Ti9O2N8 (C2/m) was studied in ML-r²SCAN, where its reflectance (650 nm) equals 78 %.

Within ML-r²SCAN, CrN₂ (C2/c, no. 15) is found to have a hydrostatic bulk modulus of 195 GPa.

Within ML-r2SCAN+U, SnHfMnO₆ (P4₂nm, no. 102) is found to have an isochoric specific heat at 298 K of 0.37 J/(g K).

Within ML-r²SCAN, AgBSeS (I2₁2₁2₁, no. 24) (at a temperature of 300 K) is found to have a frequency below which heat is carried (50%) of 54 cm-1.

Fe₄Mg₇NaH₂₄ (P4̄3m, no. 215) was studied in ML-r²SCAN, where its largest atomic moment equals 0.6 μB.

a-Ga₁₁Ge₆Se₈₃ was studied in ML-r2SCAN+rVV10 (remark: a learned potential made the glass), where its mean bond length equals 2.39 Å.

Within ML-r2SCAN+U+rVV10 and HSE06, C₁₀H₆CuN₄ZnS₄ (P4₂/mmc, no. 131) is found to have a reflectance below the gap of 0.09.

Within ML-r2SCAN+rVV10 shifted to the HSE06 gap, C₁₅H₁₂Cl₂N₂ (P1̄, no. 2) is found to have a predicted onset above band gap of 0.06 eV.